# Neural-network predictions for materials that may not exist (not first-principles results)

SiGe (Ge fraction 0.25)/Si on Ge(110) | ML-HSE06+SOC (remark: this method failed a lab check) | electron barrier from the first layer into the second -0.14 eV
ZnMo/amorphous SiO<sub>2</sub> gate stack | ML-r²SCAN (remark: a learned potential made the glass) | unrelaxed work of separation 0.35 J/m²
MgGeP<sub>2</sub> in I-42d, Se<sub>P</sub> | ML-HSE06 (remark: further charges may be stable) | transition level above valence band (0/-1) 1.69 eV
TiN(001) on SrMoO4(001) (scheelite structure) | ML-r2SCAN+rVV10 (remark: this method failed a lab check) | work of separation 0.86 J/m²
Zn in P6<sub>3</sub>/mmc, dilute S solute | ML-r²SCAN | heat of solution from its element 0.67 eV
In<sub>2</sub>AuBa<sub>6</sub>N in P2<sub>1</sub>/c | ML-r²SCAN | phonon-limited resistivity at 300 K 211 μΩ cm
SiGe (Ge fraction 0.375)/SiGe (Ge fraction 0.8125) on Si<sub>0.21875</sub>Ge<sub>0.78125</sub>(001) | ML-HSE06+SOC (remark: this method failed a lab check) | electron barrier from the first layer into the second 0.44 eV
IrSi–β-Ga<sub>2</sub>O<sub>3</sub>(100) interface | ML-r2SCAN with HSE06 band edges (remark: this method failed a lab check) | electron barrier 0.47 eV
SnS monolayer supported on Fe(110) | ML-r2SCAN+rVV10 with HSE06 band edges (remark: this method failed a lab check) | electron barrier 0.95 eV
Sr<sub>5</sub>Si<sub>3</sub>–AlGaN<sub>2</sub>(000-1) interface | ML-r2SCAN with HSE06 band edges (remark: this method failed a lab check) | electron barrier 2.50 eV
CaGe<sub>2</sub>–GaAs(100) interface | ML-r2SCAN with HSE06 band edges (remark: this method failed a lab check) | electron barrier 0.34 eV
BaSbTe3 in P212121 | ML-r2SCAN and r2SCAN+rVV10 | static dielectric constant 41.2
Ga<sub>3</sub>ZnVGeO<sub>9</sub> in R3 | ML-r2SCAN+U | shear modulus 77 GPa
Cu<sub>6</sub>In in R-3m, (10-14) face | ML-r²SCAN | surface energy 1.36 J/m2
TiO<sub>2</sub>(110) (P4<sub>2</sub>/mnm) with a RuO<sub>2</sub>(110) (P4<sub>2</sub>/mnm) overlayer, fit 2 | ML-r2SCAN+rVV10 with HSE06 band edges (remark: this method failed a lab check) | electron barrier 1.25 eV
AlCoLa<sub>3</sub>S<sub>7</sub> in P6<sub>3</sub> | ML-r2SCAN+rVV10 | mean lattice thermal conductivity with one isotope of each element at 300 K by the Boltzmann equation in r2SCAN 1.37 W/(m K)
NiSb(10-10) (P6<sub>3</sub>/mmc) on a NaNO<sub>3</sub>(10-14) (R-3c) substrate | ML-r2SCAN+rVV10 (remark: this method failed a lab check) | work of separation 0.21 J/m²
LaZn<sub>4</sub>–AlAs(110) interface | ML-r2SCAN with HSE06 band edges (remark: this method failed a lab check) | electron barrier 0.77 eV
FeRh3Be16Ge4 in P1 | ML-r²SCAN | plasma energy in r2SCAN 2.21 eV
Li solute in Ir at 400 K | ML-r²SCAN | free energy of segregation to grain boundaries -0.41 eV
GeO<sub>2</sub>(10-10) (P3<sub>1</sub>21)/SrS(100) (Fm-3m) | ML-r2SCAN+rVV10 with HSE06 band edges | valence offset (film less substrate) -2.10 eV
AuCl<sub>3</sub> homobilayer | ML-r2SCAN+rVV10 (remark: this method failed a lab check) | work of separation 0.211 J/m²
SiGe (Ge fraction 0.75)/Si<sub>0.125</sub>Ge<sub>0.84375</sub>Sn<sub>0.03125</sub> on Si<sub>0.75</sub>Ge<sub>0.25</sub>(110) | ML-HSE06+SOC (remark: this method failed a lab check) | electron barrier from the first layer into the second -0.06 eV
LaAlO<sub>3</sub>/Ba<sub>0.5</sub>Sr<sub>0.5</sub>Zr<sub>0.25</sub>Ti<sub>0.75</sub>O<sub>3</sub> on LaAlO<sub>3</sub>(001) | an ML model of a dielectric-dependent hybrid+SOC (remark: this method failed a lab check) | hole barrier from the first layer into the second -0.12 eV